README: all listed values are machine-learned estimates of what the stated method would give and should not be cited as calculations or measurements. Some random noise has been added.

Using ML-estimated HSE06, we find that the binding energy E$_{b}$ for neutral pair from neutral constituents (energy released on pairing) for In on Si's site next to interstitial Ru in Si2N2O (Cmc21) is 5.1 eV.
We report the ML-estimated r2SCAN segregation energy per dopant atom for one scandium atom in an interstitial position placed at the ZrSi$_{2}$-on-Ge (100) interface (remark: an idealized interface) as -1.9 eV.
Within ML-estimated r2SCAN, the bulk-to-interface segregation energy for the Be_Si substitutional defect at an interface site in the Zr$_{5}$Si$_{3}$/Si (111) stack (remark: an idealized interface) comes to about -1.7 eV.
Next is an interface between SrGe (relaxed from COD 2311053) and Si (110) containing sulfur on a host lattice site (remark: an idealized interface), where ML-estimated r2SCAN puts the bulk-to-interface segregation energy at -3.1 eV.
We consider an extra zinc atom between lattice sites bound to the C3V cluster in germanium, for which the ML-estimated HSE06 interstitial binding energy (relative to the existing neutral cluster and a distant neutral interstitial, positive if bound) is 4.74 eV.
Modelling the Sn (100)/RuB$_{2}$ (210) interface after the addition of 1.08 ML of chromium (remark: not checked against measurements) with ML-estimated r2SCAN, one finds that the impurity-modified work of separation is about 2.4 J/m^2.
For a system consisting of the (Cl_{i}–Sr_{Ge}) defect complex in diamond-cubic germanium (Fd-3m), the ML-estimated HSE06 binding energy of the complex for neutral defects (positive means attraction) is 1.7 eV.
Result for the platinum interstitial in the interfacial region of PdGa (relaxed from COD 8103055)/Si (111) (remark: an idealized interface), ML-estimated r2SCAN level, segregation energy (dopant energy at the best interface site minus that inside the semiconductor): about -1.4 eV.
For the binding energy Eb (neutral pair from neutral constituents, positive means attraction) for Hfᵢ–Na_B in cubic boron arsenide (F-43m), the ML-estimated HSE06 value is 3.41 eV.
At the ML-estimated HSE06 level, the binding energy (positive if they attract) (between neutral defects) for the strontium-sulfur pair (Sr_La–S_i) in rhombohedral perovskite AlLaO3 is about 0.9 eV.
Q: What is the ML-estimated r2SCAN segregation energy (minimum dopant energy over interface sites minus its energy within the semiconductor) for the manganese interstitial at the plane of contact between Ca and SiGe (110) (remark: an idealized interface)? A: about -1.3 eV.
For a system consisting of Zr on N's site next to interstitial Nb in Si2N2O (Cmc21), the ML-estimated HSE06 complex binding energy (neutral pair from neutral constituents, energy cost of separating the pair) is 4.0 eV.
Question: For the Ru (hcp)/Ge (111) interface with interstitial tantalum (remark: an idealized interface), what is the dopant segregation energy (best interface site relative to the semiconductor interior, negative if the interface is preferred) in ML-estimated r2SCAN? Answer: about -3.6 eV.
For a system consisting of the Ag (001)-on-Ru-ended RuSi (111) interface carrying a sheet density of 1.3e15 nitrogen atoms per cm² (remark: not checked against measurements), the ML-estimated r2SCAN work of adhesion (energy per area to part the interface into relaxed surfaces, leaving the impurity where the energy is lower) is 0.02 J/m^2.
